Values estimated by a neural network for real and hypothetical materials

Zr$_4$C$_3$P (No. 194)
functional: ML-DFT (r2SCAN)
incompressibility: 203 GPa

Cs$_3$Li$_2$CrCl$_2$F$_6$ (No. 164)
functional: ML-G0W0 with spin-orbit coupling
predicted bandgap: 6.72 eV

LaY$_2$ScTe$_6$ (No. 36)
functional: ML-DFT (r2SCAN)
ΔE$_f$: -1.63 eV atom⁻¹

amorphous As25Ge27Se48
functional: ML-r²SCAN+rVV10
remark: a learned potential made the glass
tensile modulus: 21.9 GPa

Ba$_2$MgZrS$_5$ (No. 36)
functional: ML-r²SCAN+rVV10
conduction-band effective mass: 0.65 m0

MgNiSe$_4$ bilayer
functional: ML-r²SCAN+rVV10
remark: this method failed a lab check
W$_{sep}$: 0.374 J/m²

amorphous Ge36As17Se22Te25
functional: an ML model of a learned potential
ρ$_{mass}$: 4.89 g/cc

ZnAs(100) covered by MoP(10$\bar{1}$0)
functional: ML-r²SCAN+rVV10 with HSE06 band edges
remark: this method failed a lab check
n-type barrier height: 0.74 eV

Si$_{23}$Al$_{8.2}$B$_{5.9}$O$_{54}$N$_{8.8}$ glass
functional: ML-r²SCAN with HSE06's shift
remark: a learned potential made the glass; this method failed a lab check
predicted Tauc-plot optical bandgap: 6.12 eV

Sr$_2$SbS$_5$ (100) surface (No. 18), from the bulk band edges
functional: ML-hybrid DFT (HSE06)
ionization potential: 5.37 eV

ML MoSi$_2$N$_4$ on a Sb(01$\bar{1}$2) electrode
functional: ML-r²SCAN+rVV10
unrelaxed interfacial cleavage energy: 0.31 J/m²

Rh(001)/WO$_2$(100) (tugarinovite type)
functional: ML-r²SCAN+rVV10
remark: this method failed a lab check
ideal work of separation: 2.54 J/m²